Calculated results with some random noise added

ferroelectric orthorhombic HfO2, Si_Hf-O_i pair | approximate HSE06 | +2/+1 transition level relative to the CBM (downward): 4.7 eV
α-Al2O3 (R-3c), one F atom in place of a host O atom adjacent to the O monovacancy | approximate HSE06 | +3/+2 thermodynamic level below the CBM: 5.03 eV
4H-SiC, Ge on Si's site next to interstitial O | approximate HSE06 | +1/0 level below the conduction band minimum: 3.21 eV
wurtzite AlN, one N atom in an interstitial position and a single Y atom replacing Al side by side | approximate HSE06 | 0/-1 transition level relative to the CBM (downward): 3.15 eV